Estimates for ideal, clean interfaces

surrogate r²SCAN+rVV10 predicts that tetragonal Pd₄Se(100) covered by hexagonal MoN(10-11) has a work per unit area to separate the interface into two free surfaces of 3.12 J m⁻².